formula; symmetry; theory; estimated band gap [eV]
Sc4Zr3O12; R3; ML-vdW-DF-cx; 4.10
SnCoEu; C2/m, No. 12; ML-r2SCAN meta-GGA; 0.00
Fe2Zr3Mg6N11; P3, No. 143; ML-r2SCAN meta-GGA; 0.05
VZnP2O7; P2_1/c, No. 14; ML-r²SCAN+U+rVV10; 2.38